Rough figures, taken from calculations and perturbed at random

compound	space group	system	theory	remark	transition level above valence band (-2/-4) [eV]
o-hafnium oxide	No. 29	Mg incorporated on the Hf sublattice neighboring Mg incorporated on the Hf sublattice	approximate HSE06	Mg_Hf–Mg_Hf(-4) may not be converged	2.1